Compound & Method & Work of adhesion W$_{adh}$ for rigid separation [J m⁻²] \\
\hline
monolayer Sb2Te3 on Co(10-10) & ML-r2SCAN+rVV10 & 2.26 \\
phosphorene monolayer/ZrSiSe & ML-r2SCAN+rVV10 & 0.30 \\
PtSe$_{2}$ monolayer/Zn(0001) & ML-r2SCAN+rVV10 & 0.57 \\
MoS$_{2}$ monolayer/ZrSiSe & ML-r2SCAN+rVV10 & 0.29 \\
monolayer PtTe2 on Pt(110) & ML-r2SCAN+rVV10 & 2.17 \\
WSi$_{2}$N$_{4}$ monolayer/VN(100) & ML-r2SCAN+rVV10 & 0.43 \\
ZrNCl monolayer/Cu$_{3}$Au(111) & ML-r2SCAN+rVV10 & 0.35 \\
MoS$_{2}$ monolayer/Mo(110) & ML-r2SCAN+rVV10 & 1.93 \\
PdSe$_{2}$ monolayer/PdBi$_{2}$ & ML-r2SCAN+rVV10 & 0.44 \\
monolayer PdS2 on Ag(111) & ML-r2SCAN+rVV10 & 0.78 \\
SnO monolayer/Nb(100) & ML-r2SCAN+rVV10 & 2.25 \\
Bi$_{2}$Se$_{3}$ monolayer/ZrC(100) & ML-r2SCAN+rVV10 & 0.57 \\